# ML estimates for materials that may not exist

Formula	Symmetry	Functional	Intrinsic resistivity at 300 K [μΩ-cm]
Bi5In4Ba5	P4nc	ML-r²SCAN	160
Ni24In2Be3Sb7	P3m1	ML-PBEsol with spin–orbit coupling	40.8
HfNb2Se4	C2/m	ML-PBEsol	121
SnCo2As	P2_1/c	ML-r²SCAN	35.0